# Values estimated by a neural network for possibly hypothetical materials (not calculations)

Calculations on Mg<sub>6</sub>HfO<sub>8</sub> [Fm-3m] with ML-PBEsol yield a static dielectric constant ε<sub>0</sub> of 12.